Predictions of a model fitted to DFT for real and hypothetical materials (not calculations):

- stack of two Sb4Te3S3 monolayers: ML-r2SCAN+rVV10 (remark: this method failed a lab check) interlayer separation energy 0.30 J m-2
- CuSbP2Te6 in P2_1, #4: ML-r2SCAN and r2SCAN+rVV10 electronic part of the relative permittivity (εel) 16
- a-Zr0.9Sc0.1O1.95–Si interface: ML-r2SCAN with hybrid band edges (remark: a learned potential made the glass; this method failed a lab check) conduction-edge offset (barrier for electrons) 1.1 eV
- B-ended ScB2 (0001) with a W (110) overlayer: ML-r2SCAN+rVV10 (remark: this method failed a lab check) work of separation (WoS) 6.4 J m-2
- InLiS2 in I-42d, #122, Li and In on each other's sites, charge: 0: ML-r2SCAN meta-GGA energy required to interchange two atoms on nearby lattice sites 1.2 eV
- cubic ScPdSb (110)/trigonal BiPO4 (10-10): ML-r2SCAN+rVV10 with HSE06 band edges VBO (ScPdSb relative to BiPO4) 3.8 eV
- glassy Al-doped HfO2 (2 cation % Al): ML-r2SCAN+rVV10 (remark: a learned potential made the glass) energy of formation ΔEf -3.7 eV/atom
- Sn3Tc5 in I4/mcm, #140: ML-r2SCAN+rVV10 (remark: without LO-TO splitting) highest phonon wavenumber at q = 0 (without LO–TO splitting) 284 1/cm
- KxNa1−xSbO3 (x = 0.5)/SrTiO3, coherently strained to (001)-oriented LSAT: an ML model of a dielectric-dependent hybrid with spin–orbit coupling (remark: this method failed a lab check) VBO (K0.5Na0.5SbO3 relative to SrTiO3) -1.0 eV
- ZnY10Te4SeS4 in R-3m, #166: ML-r2SCAN meta-GGA shear modulus μ 43 GPa
- MgPd in Pm-3m, (211) surface: ML-r2SCAN meta-GGA workfunction 3.9 eV
- Bi2Ti3B4 in Immm, #71: ML-r2SCAN meta-GGA compression modulus 65 GPa
- β-(InxGa1−x)2O3 (x = 0.25)/β-AlInxGa1−xO3 (x = 0.25), coherently strained to (−201)-oriented β-AlGaO3: an ML model of a dielectric-dependent hybrid with spin–orbit coupling (remark: this method failed a lab check) CBO (β-AlIn0.25Ga0.75O3 relative to β-In0.5Ga1.5O3) 0.9 eV
- Zn2MgSe3 (3 1 0) surface in Cmc2_1, #36: ML-r2SCAN+rVV10 E_surf 0.5 J m-2
- WVN (0 0 1) surface in P4/nmm, #129: ML-r2SCAN meta-GGA workfunction 2.8 eV
- SnInAlCd2O3 (2 0 3) surface in P4/nmm, #129: ML-r2SCAN meta-GGA E_surf 0.5 J m-2
- ZnSe (001)–BaGe interface: ML-r2SCAN meta-GGA interfacial energy -1.5 J m-2
- BaSr3Ti4O12 in P4/mmm, interstitial H: an ML model of the study of a defect (r2SCAN, against HSE06's band edges) (remark: further charges may be stable) formation energy of the defect with the Fermi level at mid-gap, under growth conditions that favour it 0.3 eV
- Ca6Te5 (2 0 -1) surface in C2/m, #12: ML-r2SCAN meta-GGA workfunction 2.8 eV
- NbCuCl8 in C2/m, #12: ML-r2SCAN+rVV10 formation energy from the elements -1.2 eV/atom
- I4/mcm Ta2Ni(211) on P2/c GdTaO4(010): ML-r2SCAN+rVV10 with HSE06 band edges (remark: this method failed a lab check; 4f levels left out) electron barrier height 1.1 eV
- GaP (110)–ScAu interface: ML-r2SCAN meta-GGA interfacial energy -0.1 J m-2
- HfTaMo2 in P4/mmm: ML-HSE06 hybrid DFT predicted electronic band gap 0.0 eV
- Sn3TeSe2 in P-3m1: ML-r2SCAN+rVV10 shear modulus μ 32 GPa